Machine-learning estimates for real and hypothetical materials (not first-principles results):

We ran ML-DFT (r2SCAN) on NaBiSiO5 (space group Pna21) and found that its wavenumber ν̃ of the most intense IR line is 894 cm-1.
We ran ML-r²SCAN+rVV10 and r²SCAN on SrAg2SiO2Se2 (space group C2) and found that its wavenumber ν̃ of the most intense IR line is 900 cm-1.
When CaGdBCrO6 (space group Pc) is calculated with ML-r²SCAN+U and HSE06, the wavenumber ν̃ of the most intense IR line is 830 cm-1.
We ran ML-DFT (r2SCAN) on YNiP (space group F-43m) and found that its wavenumber ν̃ of the most intense IR line is 260 cm-1.
When KPO2BrH (space group R-3) is calculated with ML-DFT (r2SCAN), the wavenumber ν̃ of the most intense IR line is 1878 cm-1.
When Tl2TiS3 (space group P-1) is calculated with ML-r²SCAN+rVV10 and r²SCAN, the wavenumber ν̃ of the most intense IR line is 347 cm-1.
We ran ML-DFT (r2SCAN) on Sc3CuO6 (space group P2/m) and found that its wavenumber ν̃ of the most intense IR line is 416 cm-1.
When RbEuCl3 (space group Pnma) is calculated with ML-r²SCAN+rVV10 and HSE06, the wavenumber ν̃ of the most intense IR line is 193 cm-1.
When Cs2O2 (space group Immm) is calculated with ML-r²SCAN+rVV10 and r²SCAN, the wavenumber ν̃ of the most intense IR line is 192 cm-1.
We ran ML-DFT (r2SCAN) on Ca2YNbB2O9 (space group P4/m) and found that its wavenumber ν̃ of the most intense IR line is 1100 cm-1.
We ran ML-r²SCAN+U and HSE06 on KLiBi2Mo4O16 (space group Cmc21) and found that its wavenumber ν̃ of the most intense IR line is 702 cm-1.
We ran ML-r²SCAN and PBEsol+U on Ga2O5 (space group C2/m) and found that its wavenumber ν̃ of the most intense IR line is 433 cm-1.
When MgHf2O5 (space group Cmcm) is calculated with ML-DFT (r2SCAN), the wavenumber ν̃ of the most intense IR line is 409 cm-1.
We ran ML-DFT (r2SCAN) on Sr3Sc2TeO9 (space group P-3m1) and found that its wavenumber ν̃ of the most intense IR line is 484 cm-1.
We ran ML-r²SCAN and HSE06 on K2NbF6 (space group P-3m1) and found that its wavenumber ν̃ of the most intense IR line is 502 cm-1.
When RbOsOCl4 (space group C2/c) is calculated with ML-DFT (r2SCAN), the wavenumber ν̃ of the most intense IR line is 770 cm-1.
We ran ML-r²SCAN+rVV10 and r²SCAN on Ag2InScSe4 (space group I-4) and found that its wavenumber ν̃ of the most intense IR line is 277 cm-1.
We ran ML-r²SCAN and HSE06 on Sm3CoAlS7 (space group P63) and found that its wavenumber ν̃ of the most intense IR line is 264 cm-1.
We ran ML-r²SCAN+rVV10 and r²SCAN on Y3SbS6 (space group P21/m) and found that its wavenumber ν̃ of the most intense IR line is 168 cm-1.
We ran ML-DFT (r2SCAN) on CsGaSiO4 (space group C2) and found that its wavenumber ν̃ of the most intense IR line is 962 cm-1.
We ran ML-r²SCAN+U and HSE06 on Ba3Cr2MnO9 (space group P-1) and found that its wavenumber ν̃ of the most intense IR line is 433 cm-1.
When Ba2PCl (space group R-3m) is calculated with ML-r²SCAN+rVV10 and r²SCAN, the wavenumber ν̃ of the most intense IR line is 175 cm-1.
We ran ML-DFT (r2SCAN) on Sr2Cu2O3 (space group C2/m) and found that its wavenumber ν̃ of the most intense IR line is 546 cm-1.
We ran ML-DFT (r2SCAN) on K2In2S7 (space group C2/c) and found that its wavenumber ν̃ of the most intense IR line is 238 cm-1.
When BaBiO(NdO3) (space group Pnma) is calculated with ML-DFT (r2SCAN), the wavenumber ν̃ of the most intense IR line is 298 cm-1.
When AgHgSBr (space group Pmma) is calculated with ML-r²SCAN+rVV10 and r²SCAN, the wavenumber ν̃ of the most intense IR line is 258 cm-1.
We ran ML-DFT (r2SCAN) on LiGaOS (space group P21/c) and found that its wavenumber ν̃ of the most intense IR line is 552 cm-1.
When C13H16O2 (space group P-1) is calculated with ML-PBEsol+U, the wavenumber ν̃ of the most intense IR line is 1931 cm-1.
When Ag5Tm4Ge4O16F (space group I-4) is calculated with ML-DFT (r2SCAN), the wavenumber ν̃ of the most intense IR line is 703 cm-1.
When BaCdGaF7 (space group C2/c) is calculated with ML-DFT (r2SCAN), the wavenumber ν̃ of the most intense IR line is 438 cm-1.
We ran ML-DFT (r2SCAN) on CaB2N6 (space group Ccce) and found that its wavenumber ν̃ of the most intense IR line is 1787 cm-1.
We ran ML-DFT (r2SCAN) on Ga2Cu2Ag6O9F4 (space group Cc) and found that its wavenumber ν̃ of the most intense IR line is 578 cm-1.